Crystal & Theory & Remark & Electron barrier from the first layer into the second [eV] \\
\hline
Zn0.375Cd0.625Se/In0.75Al0.25As0.625P0.375 on InAs0.3125P0.6875(110) & ML-HSE06 + SOC & this method failed a lab check & 0.15 \\
In$_x$Al$_{1-x}$P (x = 0.25)–GaP heterointerface, pseudomorphic on GaAs(110) & ML-HSE06 + SOC & this method failed a lab check & 0.10 \\
Al0.9375Ga0.0625As0.0625P0.9375/In0.3125Ga0.6875P on GaAs(001) & ML-HSE06 + SOC & this method failed a lab check & 0.51 \\
Hg$_{0.3125}$Zn$_{0.4375}$Mg$_{0.25}$S–GaP$_{1-x}$Sb$_x$ (x = 0.1875) heterointerface, pseudomorphic on InP(001) & ML-HSE06 + SOC & this method failed a lab check & 0.30 \\
In$_x$Ga$_{1-x}$As (x = 0.0625)–AlAs$_{1-x}$P$_x$ (x = 0.25) heterointerface, pseudomorphic on GaAs(001) & ML-HSE06 + SOC & this method failed a lab check & 0.06 \\
GaAs0.25Sb0.75/In0.25Ga0.75As0.25Sb0.75 on In0.9375Al0.0625P(110) & ML-HSE06 + SOC & this method failed a lab check & -0.15 \\
In$_x$Ga$_{1-x}$As (x = 0.4375)–In$_{0.8125}$Ga$_{0.1875}$As$_{0.625}$P$_{0.375}$ heterointerface, pseudomorphic on In$_{0.8125}$Ga$_{0.1875}$P(110) & ML-HSE06 + SOC & this method failed a lab check & 0.03 \\
GaAs$_{1-x}$P$_x$ (x = 0.0625)–AlAs$_{1-x}$P$_x$ (x = 0.0625) heterointerface, pseudomorphic on AlAs$_{0.6875}$Sb$_{0.3125}$(001) & ML-HSE06 + SOC & this method failed a lab check & 0.25 \\
GaP0.5Sb0.5/In0.1875Al0.625Ga0.1875As on GaAs(001) & ML-HSE06 + SOC & this method failed a lab check & -0.09 \\
Si0.25Ge0.75/In0.875Ga0.125As on InP(001) & ML-HSE06 + SOC & this method failed a lab check & -0.33 \\
AlAs$_{1-x}$Sb$_x$ (x = 0.1875)–InP heterointerface, pseudomorphic on InP(110) & ML-HSE06 + SOC & this method failed a lab check & -0.50 \\
Si$_{1-x}$Ge$_x$ (x = 0.90625)–Zn$_x$Mg$_{1-x}$S (x = 0.25) heterointerface, pseudomorphic on Si$_{0.25}$Ge$_{0.75}$(001) & ML-HSE06 + SOC & this method failed a lab check & 0.27 \\
Al$_x$Ga$_{1-x}$As (x = 0.375)–InSb heterointerface, pseudomorphic on ZnSe$_{0.5}$Te$_{0.5}$(001) & ML-HSE06 + SOC & this method failed a lab check & -0.19 \\
Al$_{0.375}$Ga$_{0.625}$As$_{0.875}$P$_{0.125}$–In$_x$Ga$_{1-x}$P (x = 0.6875) heterointerface, pseudomorphic on GaAs$_{0.5625}$Sb$_{0.4375}$(001) & ML-HSE06 + SOC & this method failed a lab check & -0.25 \\
In$_{0.25}$Al$_{0.75}$As$_{0.375}$Sb$_{0.625}$–In$_x$Ga$_{1-x}$As (x = 0.8125) heterointerface, pseudomorphic on In$_{0.25}$Al$_{0.75}$As(001) & ML-HSE06 + SOC & this method failed a lab check & -0.90 \\
Hg$_x$Cd$_{1-x}$Te (x = 0.6875)–InSb heterointerface, pseudomorphic on CdTe(001) & ML-HSE06 + SOC & this method failed a lab check & 0.29 \\